Approximate values: calculated results with some random noise added.

In approximate DFT-HSE06, the E_bind (neutral defects, positive = bound) associated with the Mg_Cu-N_O associate in Cu₂O (Pn3̄m, cubic) (remark: Mg_Cu–N_O(0) has rearranged away from the named sites) is 2.1 eV.
The approximate DFT-HSE06 prediction for the E_bind (Ga_Si[+] + Sn_Si[0] -> (Ga_Si-Sn_Si)[+], positive = bound) of Ga on Si's site next to Sn on Si's site in alpha-quartz SiO2 (P3221) (remark: the host may rearrange around Ga_Si–Sn_Si(+1)) is 0.1 eV.
For reference, the approximate DFT-HSE06 Ec − ε(+/2−) for the Si_Ga-V_Ga associate in InGaZnO₄ (P2/m, monoclinic, an ordered alloy) (remark: the host may rearrange around Si_Ga–v_Ga(+1); Si_Ga–v_Ga can rearrange into a lower defect) is about 1.6 eV.
Modelling vacancy-mediated Si diffusion on the Cu sublattice in Cu (Fm3̄m, cubic, fcc) with approximate DFT-r2SCAN, one finds that the binding energy of the solute-vacancy pair (positive when bound) is about 0.13 eV.
The short answer is that the approximate r2SCAN+rVV10 with HSE06 band edges barrier height for electrons going from SnO₂ to Ca₄Bi₂O for the anti-Ruddlesden–Popper Ca₄Bi₂O(001)/tetragonal SnO₂(100) heterojunction is 1.51 eV.
In the approximate DFT-HSE06 description of In₀.₅Al₀.₅As on (001) In₀.₅Ga₀.₅As with S substitution for As at the interface (1.44×10¹⁴ per cm²), the interface segregation energy with respect to a bulk-like site in In₀.₅Ga₀.₅As is 0.03 eV.
The approximate HSE06 with spin–orbit coupling prediction for the barrier height for electrons going from AlSb to Hg₀.₃₁₂₅Zn₀.₆₈₇₅Se₀.₁₂₅Te₀.₈₇₅ of the AlSb/Hg₀.₃₁₂₅Zn₀.₆₈₇₅Se₀.₁₂₅Te₀.₈₇₅ heterojunction, coherently strained to (110)-oriented InAs (remark: this method failed a lab check: barrier for electrons) is -0.3 eV.
Density functional theory with approximate HSE06 with spin–orbit coupling puts the impurity segregation energy from the bulk for Sb_Si at the a-Co₀.₅₀Si₀.₅₀/Si contact (sample 2, plane 1, site 3, neighbours: 4 Co, 2 Si) at -1.1 eV.
For 1L-PtSeS/1L-MoTeS, approximate r2SCAN+rVV10 with HSE06 band edges gives the barrier height for electrons going from MoTeS to PtSeS as about 0.45 eV.
Our approximate DFT-HSE06 estimate of the partitioning energy (bulk Si₀.₅Ge₀.₅ minus bulk Si) for tellurium substituted for germanium or silicon at the interface of Si₀.₅Ge₀.₅ grown on Si(111) (1.95×10¹⁴ per cm²) (remark: the alloy is an ordered stand-in) is about 0.08 eV.
